Within ML-r2SCAN+rVV10, a-Zr₀.₆₉W₀.₁₃Te₀.₁₃Si₀.₀₅O₂.₁₃ (remark: a learned potential made the glass) is found to have a mean cation coordination number of 5.86. Within ML-r2SCAN+rVV10, a-In₀.₅₈Ba₀.₂Sn₀.₁₃La₀.₀₉O₁.₄₇ (remark: a learned potential made the glass) is found to have a mean cation coordination number of 5.76. amorphous silicon aluminum calcium oxynitride (Al/(Si+Al+Ca) = 0.31, Ca/(Si+Al+Ca) = 0.05, N/(N+O) = 0.82) was studied in ML-r2SCAN+rVV10 (remark: a learned potential made the glass), where its mean cation coordination number equals 4.18. Within ML-r2SCAN+rVV10, a-Sn₀.₅₄Nb₀.₃₂Zn₀.₁₄O₂.₀₂ (remark: a learned potential made the glass) is found to have a mean cation coordination number of 5.63. amorphous Fe54Ca40Co6 oxide was studied in ML-r2SCAN+rVV10 (remark: a learned potential made the glass), where its mean cation coordination number equals 5.22. Within ML-r2SCAN+rVV10, amorphous Al63Mo25Si12 oxide (remark: a learned potential made the glass) is found to have a mean cation coordination number of 4.65. Within ML-r2SCAN+rVV10, a-Ge₀.₉₅Si₀.₀₅Ox (remark: a learned potential made the glass) is found to have a mean cation coordination number of 4.05. Within ML-r2SCAN+rVV10, a-Ti₀.₈₄B₀.₁₆O₁.₉₂ (remark: a learned potential made the glass) is found to have a mean cation coordination number of 5.26. Within ML-r2SCAN+rVV10, a-Si₀.₆₅Ti₀.₂₃Zr₀.₁₂Ox (remark: a learned potential made the glass) is found to have a mean cation coordination number of 4.35. Within ML-r2SCAN+rVV10, amorphous Si46Zr40Lu14 oxide (remark: a learned potential made the glass) is found to have a mean cation coordination number of 5.17. amorphous aluminum scandium zirconium oxynitride (Sc/(Al+Sc+Zr) = 0.13, Zr/(Al+Sc+Zr) = 0.05, N/(N+O) = 0.38) was studied in ML-r2SCAN+rVV10 (remark: a learned potential made the glass), where its mean cation coordination number equals 4.49. a-Ti₀.₇₂Hf₀.₂₄Ge₀.₀₄Ox was studied in ML-r2SCAN+rVV10 (remark: a learned potential made the glass), where its mean cation coordination number equals 5.83. amorphous Fe85Si15 oxide was studied in ML-r2SCAN+rVV10 (remark: a learned potential made the glass), where its mean cation coordination number equals 4.78. Within ML-r2SCAN+rVV10, amorphous Si86Sr14 oxide (remark: a learned potential made the glass) is found to have a mean cation coordination number of 4.33. Within ML-r2SCAN+rVV10, amorphous Zn87Ti8Ta5 oxide (remark: a learned potential made the glass) is found to have a mean cation coordination number of 4.32. a-Nb₀.₉₅Hf₀.₀₅O₂.₄₈ was studied in ML-r2SCAN+rVV10 (remark: a learned potential made the glass), where its mean cation coordination number equals 5.59. amorphous Si63Fe29Zr8 oxide was studied in ML-r2SCAN+rVV10 (remark: a learned potential made the glass), where its mean cation coordination number equals 4.25. Within ML-r2SCAN+rVV10, amorphous Ta62Si22Hf11B5 oxide (remark: a learned potential made the glass) is found to have a mean cation coordination number of 5.14. amorphous Hf67Ti20Y13 oxide was studied in ML-r2SCAN+rVV10 (remark: a learned potential made the glass), where its mean cation coordination number equals 6.34. amorphous B67Si33 oxynitride with 12% N was studied in ML-r2SCAN+rVV10 (remark: a learned potential made the glass), where its mean cation coordination number equals 3.41. amorphous tungsten hafnium oxynitride (Hf/(W+Hf) = 0.31, N/(N+O) = 0.12) was studied in ML-r2SCAN+rVV10 (remark: a learned potential made the glass), where its mean cation coordination number equals 5.34. amorphous Ti87Zr13 oxynitride with 17% N was studied in ML-r2SCAN+rVV10 (remark: a learned potential made the glass), where its mean cation coordination number equals 5.64. a-InSnZnOx (In:Sn:Zn = 54:23:23) was studied in ML-r2SCAN+rVV10 (remark: a learned potential made the glass), where its mean cation coordination number equals 5.40. Within ML-r2SCAN+rVV10, amorphous tungsten lanthanum boron oxynitride (La/(W+La+B) = 0.27, B/(W+La+B) = 0.09, N/(N+O) = 0.2) (remark: a learned potential made the glass) is found to have a mean cation coordination number of 5.51.